Surrogate-model predictions

Fm-3m Cu(111) on Im-3m Fe(111) by estimated r2SCAN+rVV10 => W_sep 3.39 J/m^2
cubic NbN (100)/Dy (0001) interface by estimated r2SCAN+rVV10 => W_sep 2.81 J/m^2
K2PtCl4 (001)/LaBO3 (101) interface by estimated r2SCAN+rVV10 => W_sep 0.44 J/m^2
Ta3AlC2 (0001)/SiC2N4 (111) interface by estimated r2SCAN+rVV10 (remark: this method failed a lab check: work of separation) => W_sep 1.96 J/m^2
P2/c ScNbO4(110) on Fm-3m LiCl(100) by estimated r2SCAN+rVV10 => W_sep 0.41 J/m^2
CuAu (101) on a Zr-ended SrZrO3 (101) substrate by estimated r2SCAN+rVV10 (remark: this method failed a lab check: a work of adhesion's change between two substrates) => W_sep 0.95 J/m^2
TiH2 (101)/AlNbO4 (001) interface by estimated r2SCAN+rVV10 (remark: this method failed a lab check: work of separation) => W_sep 1.1 J/m^2
MgAu (111)/Mo3B2 (100) interface by estimated r2SCAN+rVV10 => W_sep 2.72 J/m^2
CaS (100)/CuInTe2 (001) interface by estimated r2SCAN+rVV10 => W_sep 0.27 J/m^2
Cmcm VB(010) on F-43m TiNiSn(100) by estimated r2SCAN+rVV10 (remark: this method failed a lab check: work of separation) => W_sep 3.78 J/m^2
ErMg (110)/Nb3Sn (110) interface by estimated r2SCAN+rVV10 => W_sep 3.1 J/m^2
Pnma Ni2Ge(100) on Pnma PtGe(011) by estimated r2SCAN+rVV10 => W_sep 2.13 J/m^2
I-42d MgGeP2(101) on I-42d AgAlS2(101) by estimated r2SCAN+rVV10 => W_sep 1.21 J/m^2
Ti2AlC (0001)/MgAu (111) interface by estimated r2SCAN+rVV10 => W_sep 3.26 J/m^2
IrGe4 (0001)/CoSi (111) interface by estimated r2SCAN+rVV10 => W_sep 3.78 J/m^2
P6322 Ni3N(0001) on Fm-3m CaF2(111) by estimated r2SCAN+rVV10 (remark: this method failed a lab check: work of separation) => W_sep 0.61 J/m^2